Estimates from a network trained on simulations:

With ML-DFT (r2SCAN), we obtain for Sr3Pb2HfO9 (space group P-3m1, No. 164) an ab-plane effective electron mass of 0.34 m_0.
Calculations on Mn3La (space group Fm-3m, No. 225) with ML-DFT (r2SCAN) yield an ε2 at 633 nm of 14.9.
Calculations on NaCu2VS4 (space group P-42m, No. 111) with ML-DFT (r2SCAN) yield a r2SCAN gap without SOC of 1.18 eV.
With ML-DFT (r2SCAN), we obtain for Si2MgNi2Zn2 (space group R-3m) an interband contribution to ε2 at 5 eV of 9.1.
With ML-r2SCAN+rVV10, we obtain for 68.1In2O3–20.2HfO2–11.8SnO2 glass (mol%) (remark: a learned potential made the glass) an average coordination number of the cations of 5.75.
Calculations on the InP0.8125As0.1875/In0.4375Al0.4375Ga0.125As0.8125Sb0.1875 heterojunction, strained to InP (001) with ML-HSE06 + SOC yield a predicted Eg(InAs0.1875P0.8125) of 1.17 eV.
With ML-r2SCAN+rVV10, we obtain for Fm-3m TaC(100) on P-6m2 WC(10-10), fit 3 a shortest distance across the interface of 1.81 Å.
Calculations on C12H8MnN10 (space group C2/m, No. 12) with ML-r2SCAN+rVV10 yield an energy offset between the first and second valence bands of 0.048 eV.
With ML-r2SCAN shifted to the HSE06 gap, we obtain for Nd6N3S4Br (space group Pnma, No. 62) a theoretical maximum power conversion efficiency of a 0.5 μm thick solar cell from direct absorption of 12.2 %.
With ML-DFT (r2SCAN), we obtain for Ir3AgGa4 (space group I4/mmm, No. 139) a DOS(EF) of 0.220 per eV per atom.
Calculations on V2SbO2 (space group I4/mmm) with ML-DFT (r2SCAN) yield a highest magnetic moment on any atom of 1.83 μB.
With ML-r2SCAN shifted to the HSE06 gap + SOC, we obtain for GdSeCl (space group P4/nmm, No. 129) a refractive index at 589 nm of 2.86.
With ML-HSE06 + SOC, we obtain for the In0.375Ga0.625As0.375P0.625/In0.3125Al0.0625Ga0.625As0.75P0.25 heterojunction, strained to GaAs (001) a predicted Eg(In0.3125Al0.0625Ga0.625As0.75P0.25) of 1.26 eV.
With ML-DFT (r2SCAN), we obtain for PuTi4TlPbO13 (space group P-1, No. 2) an E_form (SOC) of -2.77 eV atom⁻¹.
With ML-r2SCAN+rVV10 shifted to the HSE06 gap, we obtain for BaTeAg2S (space group P4/mmm) a Δn(λ → ∞) of 0.198.
With ML-DFT (r2SCAN), we obtain for V4In2Ni18Pd3 (space group Pm, No. 6) a CIE L* of 86.1.
Calculations on Ag2InBO4 (space group I-4, No. 82) with ML-DFT (r2SCAN) yield a largest phonon frequency in the Brillouin zone of 987 cm-1.
With ML-DFT (r2SCAN), we obtain for Sc2Mg3F2Zn (space group P-4m2, No. 115) a Debye temperature of 442 K.
Calculations on LiY2SbO6 (space group P21/c, No. 14) with ML-hybrid DFT (HSE06) yield an αe of 13.2 Å³ per formula unit.
Calculations on P63/mmc Hf(10-11) on I4/mcm Ta2Ni(110) with ML-r2SCAN+rVV10 yield a contact potential difference (CPD) of 0.00 eV.
Calculations on Sr2YMgTi2 (space group P63/mcm, No. 193) with ML-DFT (r2SCAN) yield an interband contribution to ε2 at 1.5 eV of 20.6.
Calculations on Ge4O2Se7 (space group R-3m, No. 166) with ML-hybrid DFT (HSE06) yield a bandgap calculated with spin–orbit coupling (SOC) of 0.37 eV.
Calculations on ZnMoF6 (space group R-3) with ML-r2SCAN+U yield a bulk modulus B of 21 GPa.
With ML-DFT (r2SCAN), we obtain for AcTh2NiAsO5 (space group Cm, No. 8) a r2SCAN gap without SOC of 0.72 eV.